Approximate values from a learned model for real and hypothetical materials.

With ML-r2SCAN with HSE06 band edges, we obtain for an YCu2/boron arsenide (001) Schottky junction (remark: this method failed a lab check) a Schottky barrier Φp of 0.72 eV.
Calculations on NiRh3Zn2 (R-3m) with ML-r2SCAN yield an imaginary part of the dielectric constant due to interband transitions at 1.25 eV of 43.3.
With ML-r2SCAN, we obtain for AgNi4Pr (F-43m) a free-carrier plasma energy without interband screening of 3.05 eV.
With ML-r2SCAN, we obtain for GdRu5 (P6/mmm) an elastic constant C44 of 69.9 GPa.